The following values are all machine-learning estimates of the named functional's results, rather than calculations or measurements. Some random noise has been added.

Based on estimated hybrid DFT (HSE06), the complex binding energy (neutral pair from neutral constituents, isolated defects minus complex) for the N_i-N_Si complex in zinc-blende SiGe (an ordered alloy) is estimated at 1.6 eV.
If estimated hybrid DFT (HSE06) is used for the CInV complex in Si (silicon) (remark: all defects neutral), the resulting total cluster binding energy is 2.5 eV.
Note on the Cu(111)/TiN(001) interface after the addition of 7.0e14 atoms/cm² of oxygen (remark: not checked against measurements): relaxed work of adhesion with estimated DFT (r2SCAN) is about 1.58 J m⁻².
The short answer is that the estimated DFT (r2SCAN) segregation energy (minimum dopant energy over interface sites minus its energy within the semiconductor) for tantalum at an interstitial site sitting between the CoSi (FeSi type) film and the SiGe(100) surface (remark: an idealized interface) is -3.6 eV.
With exchange and correlation described by estimated hybrid DFT (HSE06), the incremental interstitial binding energy for an extra fluorine atom between lattice sites held at a complex of one vacancy and two N on adjoining lattice sites in diamond-cubic Ge (Fd-3m) (remark: all defects neutral) is 2.24 eV.
Using estimated hybrid DFT (HSE06), we find that the pair binding energy (neutral pair from neutral constituents, positive = bound) for C on S's site next to H on S's site in 2H-WS2 (P63/mmc) is about 0.52 eV.
System: beryllium on the Si sublattice at an interface site in the PtGe₂/Si(100) stack (remark: an idealized interface); functional: estimated DFT (r2SCAN); bulk-to-interface segregation energy: -1.7 eV.
At the estimated hybrid DFT (HSE06) level, the binding energy (positive if they attract) (between neutral defects) for the aluminum-iron pair (Al<sub>i</sub>–Fe<sub>Si</sub>) in zinc-blende Si<sub>0.5</sub>Ge<sub>0.5</sub> (#216, ordered alloy) is 2.6 eV.
System: the CuAu(101)-on-TiSi(210) interface carrying 2.1e14 chlorine atoms per square centimetre (remark: this method has passed no lab check, and failed one on pairs that react); functional: estimated r2SCAN+rVV10; separation energy per unit area (after relaxation, impurity kept on the side that minimizes the energy): 1.6 J m⁻².
Next is an extra chromium atom between lattice sites trapped by a dopant-vacancy complex of composition Al3V in diamond-cubic Ge (Fd-3m), where estimated hybrid DFT (HSE06) puts the interstitial binding energy (relative to the existing neutral cluster and a distant neutral interstitial, positive if bound) at 2.7 eV.
System: the Pt-vacancy pair (Pt_i–V_Sc) in C-type scandium(III) oxide; functional: estimated hybrid DFT (HSE06); complex binding energy (neutral defects, positive means attraction): 9.3 eV.
The binding energy of the complex for neutral defects (positive if bound) obtained with estimated hybrid DFT (HSE06) for the Ag–H complex (Ag_Si–H_Si) in zinc-blende GeSi (F-43m, no. 216, an ordered alloy) is about 1.00 eV.
Modelling an interface between a-HfO₂ and Ge(100) containing the boron interstitial (remark: an idealized interface; a learned potential made the glass) with estimated DFT (r2SCAN), one finds that the segregation energy (energy change on moving the dopant from inside the semiconductor to its most stable interface site) is -5.6 eV.
The neutral binding energy (referenced to the two isolated neutral defects, positive if pairing is favoured) obtained with estimated hybrid DFT (HSE06) for the chlorine adatom immediately neighbouring an adsorbed platinum atom in monolayer MoTe₂ is 2.4 eV.
The predicted binding energy (positive if they attract) (between neutral defects) for an yttrium–hafnium defect pair (Y_{Ge}–Hf_{Ge}) in zinc-blende SiGe (ordered alloy phase), using estimated hybrid DFT (HSE06), is about 1.93 eV.
